Compound, Symmetry, System, Theory, Remark, Result
LiBeTlGa5As7, "C2/m, #12", "arsenic vacancy (VAs), in the growth that favours it most", ML-r2SCAN with HSE06 band edges, further charges may be stable, ΔHf (EF = E_VBM + Eg/2) 1.7 eV
tetragonal Sr4P2O(001) on top of cubic Ge(111), -, -, ML-r2SCAN+rVV10 with HSE06 band edges, -, band offset VBM(Sr4P2O) − VBM(Ge) -1.3 eV
ZnFe2(SO4)2F2, "P-1, #2", at 300 K, ML-r2SCAN+U, -, isotope-pure lattice thermal conductivity (LTC) 1.9 W/(m·K)
GdNiCu, "Imma, #74", (1 0 0) surface plane, an ML model of the study of adsorption in HSE06 (starting from r2SCAN's structures), -, adsorption energy E_ads of H at the HSE06 level -0.9 eV
"amorphous SiHfOxNy (Si:Hf = 77:23, O:N = 51:49)", -, -, ML-r2SCAN, a learned potential made the glass, static dielectric constant 9
Ra2TbFe4Cu2Si2, "P1, #1", -, ML-r2SCAN, -, electrical resistivity at 300 K 120 μΩ-cm
Se in the Ni matrix (T = 500 K), -, -, ML-r2SCAN, -, GB segregation free energy -0.9 eV
ZnHfN2, F222, -, ML-GW (G0W0@r2SCAN), -, predicted energy band gap 3.0 eV
CaRh2Co2, Fddd, (111) surface, ML-RPBE, -, RPBE adsorption energy of H -0.6 eV
cubic BP(111)B on top of rock-salt NiO(100), -, -, ML-r2SCAN+rVV10 with HSE06 band edges, -, band offset VBM(BP) − VBM(NiO) 1.7 eV
CaScAsF2, "P3m1, #156", -, ML-r2SCAN, -, formation energy -3.0 eV/atom
amorphous In45Zn29Sn15Ga11 oxide, -, -, ML-r2SCAN, a learned potential made the glass, static dielectric constant 15
Mg2Be2S3O, Imm2, Mg on S's site, ML-HSE06, further charges may be stable, charge-state transition level (+/0) referenced to the VBM 3.3 eV
ordered TlIn0.5Ga0.5Te2, "C2/c, #15", -, ML-HSE06, -, predicted energy band gap 1.2 eV
low-temperature LaIr2Si2, -, -, ML-r2SCAN, -, compression modulus 157 GPa
Sc3SnBi3Te6, "Pmm2, #25", -, ML-r2SCAN+rVV10, -, modulus of rigidity (G) 23 GPa
amorphous Si0.57Al0.24Ta0.19O1.975, -, -, ML-r2SCAN, a learned potential made the glass, predicted gap with tail states 3.8 eV
CdP2 (cadmium diphosphide), "P4_32_12, #96", oxygen substituting for phosphorus (OP), ML-HSE06, further charges may be stable, charge-state transition level (0/−) referenced to the VBM 1.2 eV
Gd2O2Te (gadolinium oxytelluride), "P-3m1, #164", oxygen vacancy (VO), ML-r2SCAN with HSE06 band edges, further charges may be stable, charge-state transition level (+/0) referenced to the VBM 1.2 eV
amorphous Ti65Zr17Mg18 oxide, -, -, ML-r2SCAN with HSE06's shift, a learned potential made the glass; this method failed a lab check, predicted E_Tauc 4.2 eV
high-barium disilicate, -, -, ML-HSE06, -, high-frequency relative permittivity 2.5
ordered Rh2ZnGa0.5In0.5, "P4/mmm, #123", -, ML-r2SCAN, -, modulus of rigidity (G) 87 GPa
La4PtGa3, Pc, -, ML-r2SCAN, -, predicted energy band gap 0.0 eV
TaRh2Mg8, "C2/m, #12", -, ML-r2SCAN, -, formation energy -0.2 eV/atom
SrAg2HfSe4, I222, Ag on Sr's site, ML-r2SCAN+rVV10 with HSE06 band edges, further charges may be stable, charge-state transition level (0/−) referenced to the VBM 0.0 eV
film of rhombohedral NaYS2(10-14) on orthorhombic Mg2SiO4(101), -, -, ML-r2SCAN+rVV10, this method failed a lab check, work of separation per unit area 1.2 J m⁻²
"ZnSe/In0.3125Ga0.6875As0.3125P0.6875 heterojunction, strained to GaAs (001)", -, -, ML-HSE06 + SOC, this method failed a lab check, band offset VBM(ZnSe) − VBM(In0.3125Ga0.6875As0.3125P0.6875) -0.6 eV
film of β-PbF2(110) on cubic BaF2(110), -, -, ML-r2SCAN+rVV10, this method failed a lab check, work of separation per unit area 0.8 J m⁻²
LiAlMo4O8, "P6_3mc, #186", -, ML-r2SCAN+rVV10, -, predicted energy band gap 1.1 eV
CaCd2, "I4/mmm, #139", (1 0 7) surface plane, ML-PBEsol, -, WF 3.3 eV
amorphous Hf0.65Ga0.2Ti0.15O1.9, -, -, ML-r2SCAN, a learned potential made the glass, static dielectric constant 19
MgZr3C2N2, "R-3m, #166", -, ML-r2SCAN, -, plasma frequency 2.3 eV